Approximate values from a learned model for materials that may not exist.

| compound | symmetry | theory | remark | result |
|---|---|---|---|---|
| Ni2B on a Cd2SeTe(001) substrate | - | ML-r2SCAN with HSE06 band edges | this method failed a lab check | n-type Schottky barrier 0.13 eV |
| Fe3Te2Cl10 | P-1 | ML-HSE06 hybrid DFT | - | estimated electronic band gap 2.16 eV |